Estimates for ideal, clean interfaces

[ML-predicted r²SCAN+rVV10] P63/mmc ZrNi3(10-10) on Cmcm YSi(001): work of separation per unit area = 3.27 J m-2
[ML-predicted r²SCAN+rVV10] Cu3NbS4(110) on top of ErAuSn(110): work of separation per unit area = 1.44 J m-2
[ML-predicted r²SCAN+rVV10] YPd3(100) on top of Lu(10-10): work of separation per unit area = 4.33 J m-2
[ML-predicted r²SCAN+rVV10] YbPd(110) on top of BaAgSb(10-10) (remark: this method failed a lab check: work of separation): work of separation per unit area = 1.06 J m-2
[ML-predicted r²SCAN+rVV10] SrMg2Sb2(0001) on top of InSe(0001) [P-6m2]: work of separation per unit area = 0.33 J m-2
[ML-predicted r²SCAN+rVV10] R-3m NiCl2(0001) on F-43m InP(110): work of separation per unit area = 0.22 J m-2
[ML-predicted r²SCAN+rVV10] CuAl(001) on top of CoGa(110): work of separation per unit area = 2.92 J m-2
[ML-predicted r²SCAN+rVV10] Fm-3m ThN(100) on P21/m HfSe3(001) (remark: this method failed a lab check: work of separation): work of separation per unit area = 1.99 J m-2
[ML-predicted r²SCAN+rVV10] FePt(100) on top of K2S(110) (remark: this method failed a lab check: work of separation): work of separation per unit area = 1.26 J m-2
[ML-predicted r²SCAN+rVV10] NaRhO2(10-14) on top of InGaSb2(112) [zincblende (110)]: work of separation per unit area = 1.21 J m-2
[ML-predicted r²SCAN+rVV10] LaZn(110) on top of SrBiO3(10-1) (remark: this method failed a lab check: work of separation): work of separation per unit area = 3.83 J m-2
[ML-predicted r²SCAN+rVV10] FeCo(110) on top of Th2N2Te(101) (remark: this method failed a lab check: work of separation): work of separation per unit area = 1.41 J m-2
[ML-predicted r²SCAN+rVV10] AuZn(110) on top of La2Zr2O7(110) (remark: this method failed a lab check: work of separation): work of separation per unit area = 0.81 J m-2
[ML-predicted r²SCAN+rVV10] Rh(110) on top of Sr2NI(0001) (remark: this method failed a lab check: work of separation): work of separation per unit area = 0.8 J m-2
[ML-predicted r²SCAN+rVV10] I4/mcm Zr2Si(001) on P213 RhSi(100): work of separation per unit area = 4.12 J m-2
[ML-predicted r²SCAN+rVV10] HfSi(001) on top of CuInO2(01-12) (remark: this method failed a lab check: work of separation): work of separation per unit area = 1.69 J m-2
[ML-predicted r²SCAN+rVV10] Pm-3m TmMg(110) on I4/m Ti5Te4(110): work of separation per unit area = 1.55 J m-2
[ML-predicted r²SCAN+rVV10] Cs(110) on top of Ir4Si5(001): work of separation per unit area = 1.13 J m-2
[ML-predicted r²SCAN+rVV10] cubic TaN(100) on top of Fe4N(100): work of separation per unit area = 3.15 J m-2
[ML-predicted r²SCAN+rVV10] I4/mcm Hf2Ge(112) on Fm-3m AcH2(111): work of separation per unit area = 1.89 J m-2
[ML-predicted r²SCAN+rVV10] TaMoN(001) on top of TiTc(100): work of separation per unit area = 5.03 J m-2
[ML-predicted r²SCAN+rVV10] ScSi(001) on top of BiAlO3(11-20) (remark: this method failed a lab check: work of separation): work of separation per unit area = 2.17 J m-2
[ML-predicted r²SCAN+rVV10] Pm-3m YAg(110) on P4/nmm Ba2OTe(001) (remark: this method failed a lab check: work of separation): work of separation per unit area = 0.65 J m-2
[ML-predicted r²SCAN+rVV10] Pm-3m TbHg(110) on Fd-3m C(100) (remark: this method failed a lab check: work of separation): work of separation per unit area = 3.26 J m-2